These calculated values have been blurred a little, so none is exact

Al2O3 in C2/m, Fe on interstitial sites carrying total charge +1, θ-phase, unpaired electrons: 3 / approximate HSE06 / hopping barrier for long-range diffusion (along [0 1 0]): 0.71 eV
zinc-blende AlAs, interstitial vanadium diffusion, charge state +2, unpaired electrons: 3 / approximate DFT-r2SCAN / three-dimensional migration energy: 1.96 eV
SiO2, N(O) diffusing via V(O) carrying total charge +1, α-quartz / approximate HSE06 (remark: r2SCAN's barrier changed by -0.33 eV from the smaller supercell to the larger, so it may not be converged in the cell's size; In r2SCAN a form with the empty site further from the guest, or the host further rearranged, lies up to 1.1 eV below the lowest compact form; The r2SCAN search in 72 sites also met a path whose top is at only about 3.4 eV) / kinetic barrier to long-range diffusion (in all three dimensions): 4.26 eV
ZnTe, mobile interstitial Mg with charge +2, zinc-blende / approximate r2SCAN / diffusion barrier (in all three dimensions): 0.47 eV
GeO2 in P3121, +2 state of Mo_int, α-quartz, unpaired electrons: 2 / approximate r2SCAN / migration barrier (along [0 0 1]): 1.56 eV
Pt in Fm-3m, He(i), fcc / approximate r2SCAN / long-range migration barrier (in all three dimensions): 0.49 eV
zinc-blende GaP, Sn interstitial in charge state 0 / approximate r2SCAN / long-range migration barrier (in all three dimensions): 0.82 eV
TiO2, Cl on interstitial sites with charge -1, rutile / approximate r2SCAN (remark: r2SCAN's barrier changed by +0.42 eV from the smaller supercell to the larger, so it may not be converged in the cell's size; In r2SCAN another form that isn't compact lies up to 0.5 eV below the one that the barrier counts from) / long-range migration barrier (in all three dimensions): 1.76 eV
Ni in Fm-3m, interstitial F atom, fcc / approximate r2SCAN / kinetic barrier to long-range diffusion (in all three dimensions): 1.18 eV
Si in Fd-3m, Bi migration by the vacancy mechanism, diamond-cubic, on Si's site, paired with a vacancy of Si, charge +1 / approximate HSE06 (remark: r2SCAN's barrier changed by -0.30 eV from the smaller supercell to the larger, so it may not be converged in the cell's size; In r2SCAN, at the lowest form, the triplet lies only +0.11 eV from the closed shell before it relaxes, and it has a path only in the smaller cell) / kinetic barrier to long-range diffusion (in all three dimensions): 1.75 eV
La2O3 in P-3m1, Ar_int with charge 0, hexagonal / approximate r2SCAN / rate-limiting migration barrier (within the (0 0 1) plane): 0.83 eV
Sc2O3 in Ia-3, substitutional N on the O sublattice diffusing with a O vacancy [-1], bixbyite / approximate HSE06 / migration energy (in all three dimensions): 2.58 eV
YOF in R-3m, C migration by the interstitial mechanism, rhombohedral, charge -2 / approximate r2SCAN (remark: At the highest saddle the closed shell isn't the lowest electronic state) / kinetic barrier to long-range diffusion (within the (0 0 1) plane): 2.25 eV
HfO2, +2 state of interstitial Be, monoclinic / approximate r2SCAN / migration barrier (along [0 0 1]): 0.68 eV
hcp Co, Si on Co moving with a neighbouring V_Co / approximate r2SCAN / migration barrier (within the (0 0 1) plane): 0.67 eV
LiTaO3 in R3c, +4 state of interstitially diffusing Zr, rhombohedral / approximate r2SCAN (remark: The r2SCAN search in the smaller supercell gave a path whose top lies 0.2 eV above this path's highest saddle in that same cell; In r2SCAN the search met a form with two or more host atoms on other elements' sites, 1.7 eV under the path's top) / activation energy for migration (in all three dimensions): 4.23 eV
ZrO2, S_i^-2, monoclinic / approximate HSE06 (remark: r2SCAN's barrier changed by +0.90 eV from the smaller supercell to the larger, so it may not be converged in the cell's size; The r2SCAN search in 240 sites also met a path whose top is at only about 1.1 eV) / diffusion barrier (within the (1 0 0) plane): 1.67 eV
4H-SiC, interstitial La atoms in charge state +3 / approximate HSE06 / migration enthalpy (within the (0 0 1) plane): 2.81 eV